BaSrGa2Se5 (space group P21/c) was studied in ML-HSE06, where its estimated energy gap equals 2.71 eV. Within ML-HSE06, CaNiBi (space group F-43m) is found to have an estimated energy gap of 0.00 eV.